# Estimates from a network trained on simulations for possibly hypothetical materials (not calculations)

ML-r2SCAN+rVV10 with HSE06 band edges predicts that the RbN₃(100)/Si(100) heterojunction, coincidence cell 2 has a VBM of RbN₃ relative to Si of -3.1 eV.

ML-r2SCAN+rVV10 with HSE06 band edges gives the Bi₂S₃(100)/Cs₂PtCl₆(110) heterojunction a VBM of Bi₂S₃ relative to Cs₂PtCl₆ of 1.7 eV.

ML-r2SCAN+rVV10 with HSE06 band edges predicts that R-3m RbSmO2(10-14) on Pnnm InS(010) (remark: 4f levels left out) has a VBM of RbSmO₂ relative to InS of -0.6 eV.

ML-r2SCAN+rVV10 with HSE06 band edges gives I-4 ZnAl2Se4(100) on Fm-3m MnSe(100) a VBM of ZnAl₂Se₄ relative to MnSe of -2.4 eV.

ML-r2SCAN+rVV10 with HSE06 band edges predicts that the RuS₂(100)/KMgF₃(100) heterojunction has a VBM of RuS₂ relative to KMgF₃ of 3.0 eV.

ML-r2SCAN+rVV10 with HSE06 band edges gives the Ta₃N₅(001)/CaMg₂Sb₂(10-11) heterojunction a VBM of Ta₃N₅ relative to CaMg₂Sb₂ of -1.9 eV.

ML-r2SCAN+rVV10 with HSE06 band edges predicts that Fd-3m La2Hf2O7(110) on P-3m1 MgBr2(0001) has a VBM of La₂Hf₂O₇ relative to MgBr₂ of 1.6 eV.

ML-r2SCAN+rVV10 with HSE06 band edges gives the SrS(100)/CuInS₂(101) heterojunction a VBM of SrS relative to CuInS₂ of -0.6 eV.